Compound & Method & Remark & Young's modulus [GPa] \\
\hline
amorphous Co$_{59}$Ti$_{31}$Nb$_{10}$ alloy & ML-r2SCAN & a learned potential made the glass; the modulus is about 15% above a fully relaxed glass's & 135 \\
amorphous Ta38Zr36Y26 oxide & ML-r2SCAN+rVV10 & a learned potential made the glass & 116 \\
a-Ga$_{59}$S$_{27}$Se$_{14}$ & ML-r2SCAN+rVV10 & a learned potential made the glass & 63 \\
a-ZnO-In$_{2}$O$_{3}$-SiO$_{2}$-HfO$_{2}$ (28.6 mol% SiO$_{2}$, 19 mol% In$_{2}$O$_{3}$ and 13.1 mol% HfO$_{2}$, balance ZnO) & ML-r2SCAN+rVV10 & a learned potential made the glass & 97 \\
amorphous WO$_{3}$/Ga$_{2}$O$_{3}$-doped ZnO (15.4 mol% WO$_{3}$ and 2.6 mol% Ga$_{2}$O$_{3}$) & ML-r2SCAN+rVV10 & a learned potential made the glass & 77 \\
amorphous Sb77Zr12Sn11 oxide & ML-r2SCAN+rVV10 & a learned potential made the glass & 89 \\
a-Si$_{0.69}$Ca$_{0.23}$Al$_{0.08}$O$_{1.37}$N$_{0.24}$ & ML-r2SCAN+rVV10 & a learned potential made the glass & 87 \\
a-N$_{51}$C$_{49}$ (ρ = 1.783 g/cm³) & ML-r2SCAN+rVV10 & a learned potential made the glass & 72 \\
a-In$_{2}$O$_{3}$-Al$_{2}$O$_{3}$-SnO$_{2}$ (27.6 mol% SnO$_{2}$ and 13.8 mol% Al$_{2}$O$_{3}$, balance In$_{2}$O$_{3}$) & ML-r2SCAN+rVV10 & a learned potential made the glass & 115 \\
a-Te$_{0.76}$B$_{0.24}$O$_{1.02}$N$_{0.57}$ & ML-r2SCAN+rVV10 & a learned potential made the glass & 47.2 \\
amorphous Na37In32Al20Mg11 oxide & ML-r2SCAN+rVV10 & a learned potential made the glass & 78 \\
a-Zr$_{0.91}$B$_{0.09}$O$_{0.8}$N$_{0.77}$ & ML-r2SCAN+rVV10 & a learned potential made the glass & 147 \\
amorphous Sb26Pd4Te70 & ML-r2SCAN+rVV10 & a learned potential made the glass & 21.8 \\
a-Si$_{46}$Ge$_{20}$Te$_{18}$S$_{16}$ & ML-r2SCAN+rVV10 & a learned potential made the glass & 53 \\
amorphous Si48Pd34Al18 oxide & ML-r2SCAN+rVV10 & a learned potential made the glass & 66 \\
amorphous Zr$_{45}$Fe$_{30}$Al$_{19}$C$_{6}$ alloy & ML-r2SCAN & a learned potential made the glass; the modulus is about 15% above a fully relaxed glass's & 99 \\